ML-DFT (r2SCAN) gives SmPd3Si (P4mm) a quasi-static Q_LSPR (−ε_1/ε_2) at 633 nm of 0.40.

ML-DFT (r2SCAN) predicts that YSr2Cu2 (P4/mbm) has a quasi-static Q_LSPR (−ε_1/ε_2) at 633 nm of 0.48.